Approximate values from a learned model for real and hypothetical materials (not calculations)

InSb (space group P63mc), Cu on In's site by an ML model of the study of a defect (r2SCAN+rVV10, against HSE06's band edges) (remark: further charges may be stable) => formation energy of the defect with the Fermi level at mid-gap, under growth conditions that favour it 1.17 eV
BaO9TeW2 (space group P21, #4), substitutional Hf impurity at the W site (Hf_W), optimal growth conditions for forming the defect by ML-r2SCAN with HSE06 band edges (remark: further charges may be stable) => formation energy with the Fermi level at midgap 1.33 eV